Surrogate-model predictions

Task: estimate the ML-HSE06 hybrid DFT result for Ca on In's site next to interstitial N in bixbyite In2O3 (space group Ia-3) (remark: shallow levels aren't counted).
Answer: (2+/1+) charge transition level above the VBM 0.84 eV

Task: estimate the estimated HSE06 hybrid DFT result for N on C's site next to Sc on Si's site in 3C-SiC (space group F-43m).
Answer: association energy (positive = bound) for neutral pair from neutral constituents 3.23 eV

Q: What does estimated r2SCAN meta-GGA give for Co migration by the interstitial mechanism in SnO (space group P4/nmm) (tetragonal, charge +3)?
A: The migration barrier is 1.11 eV.

Q: What does estimated HSE06 hybrid DFT give for S<sub>As</sub>–B<sub>Ga</sub> in zinc blende gallium(III) arsenide?
A: The association energy (positive = bound) for neutral pair from neutral constituents is -0.27 eV.

Q: What does ML-estimated HSE06 hybrid DFT give for Li<sub>Hf</sub>–Ba<sub>Hf</sub> in monoclinic hafnium dioxide (space group No. 14)?
A: The association energy (positive = bound) for Fermi level at the host's own trapped hole's level is 1.07 eV.

Task: estimate the ML-predicted HSE06 hybrid DFT result for a vacancy of Ge next to interstitial Mn in diamond-cubic Ge (space group Fd-3m).
Answer: association energy (positive = bound) for neutral pair from neutral constituents 2.86 eV

Task: estimate the ML-estimated HSE06 hybrid DFT result for Sr<sub>Al</sub>–Re<sub>Al</sub> in θ-aluminium oxide (space group No. 12) (remark: shallow levels aren't counted).
Answer: (1-/2-) charge transition level above the VBM 6.01 eV

Q: What does ML-estimated HSE06 hybrid DFT give for S<sub>O</sub>–Lu<sub>Ga</sub> in beta-gallia (space group No. 12) (remark: shallow levels aren't counted)?
A: The (2+/0) charge transition level above the VBM is 1.69 eV.

Q: What does ML-predicted HSE06 hybrid DFT give for Mn<sub>Zr</sub>–F<sub>O</sub> in zircon (ZrSiO<sub>4</sub>)?
A: The association energy (positive = bound) for (F<sub>O</sub>-Mn<sub>Zr</sub>) (q = -3) from F<sub>O</sub> (q = -1) + Mn<sub>Zr</sub> (q = -2) is -0.21 eV.

Task: estimate the ML-estimated HSE06 hybrid DFT result for Se<sub>S</sub>–La<sub>Mo</sub> in 2H-molybdenum(IV) sulfide (space group No. 194).
Answer: association energy (positive = bound) for n-type limit, E<sub>F</sub> = E<sub>c</sub> -0.1 eV

Task: estimate the surrogate HSE06 hybrid DFT result for B<sub>N</sub>–As<sub>B</sub> in h-boron nitride.
Answer: association energy (positive = bound) for (As<sub>B</sub>-B<sub>N</sub>) (q = +1) from As<sub>B</sub> (q = +1) + B<sub>N</sub> (q = 0) 3.73 eV

Q: What does surrogate HSE06 hybrid DFT give for Ni<sub>i</sub>–La<sub>Zr</sub> in m-zirconium oxide (remark: shallow levels aren't counted)?
A: The (2+/1+) charge transition level above the VBM is 1.1 eV.